Estimated by a model fitted to DFT

Within ML-HSE06 hybrid DFT, diffusion of interstitial chromium in Al2O3 in R-3c (corundum, charge state +2) is found to have a migration barrier of 3.8 eV. Within surrogate HSE06 hybrid DFT, N on O's site next to a vacancy of Hf in HfO2 in Pca21 is found to have a binding energy Eb for Fermi level in the middle of the gap (positive means attraction) of -0.66 eV. Within ML-predicted HSE06 hybrid DFT, silver incorporated on the zirconium sublattice adjacent to nickel incorporated on the zirconium sublattice in monoclinic ZrO2 in P21/c (remark: shallow levels aren't counted) is found to have an acceptor ionization energy (0/-1) of 0.91 eV. Within ML-HSE06 hybrid DFT, calcium incorporated on the silicon sublattice adjacent to sulfur incorporated on the oxygen sublattice in α-quartz SiO2 is found to have a binding energy Eb for Ca_Si′ + S_O^× ⇌ (Ca_Si–S_O)′ (positive means attraction) of 2.18 eV. Within surrogate HSE06 hybrid DFT, carbon incorporated on the gallium sublattice adjacent to fluorine incorporated on the nitrogen sublattice in GaN is found to have a binding energy Eb for neutral defects (positive means attraction) of 2.12 eV. Nickel at an interstitial site adjacent to the silicon self-interstitial in Si was studied in ML-HSE06 hybrid DFT, where its binding energy Eb for Ni_i^× + Si_i^•• ⇌ (Ni_i–Si_i)^•• (positive means attraction) equals 0.45 eV. Magnesium incorporated on the carbon sublattice adjacent to platinum incorporated on the carbon sublattice in 4H-SiC was studied in surrogate HSE06 hybrid DFT, where its binding energy Eb for Mg_C′ + Pt_C^× ⇌ (Mg_C–Pt_C)′ (positive means attraction) equals 1.58 eV. Lutetium incorporated on the indium sublattice adjacent to a zinc-on-gallium antisite defect in ZnGaInO4 in P2/m (an ordered alloy) was studied in estimated HSE06 hybrid DFT (remark: shallow levels aren't counted), where its trap level Et − Ev (+1/0) equals 0.11 eV. Cadmium incorporated on the aluminum sublattice adjacent to hafnium incorporated on the aluminum sublattice in AlN was studied in ML-HSE06 hybrid DFT, where its binding energy Eb for neutral defects (positive means attraction) equals 4.66 eV.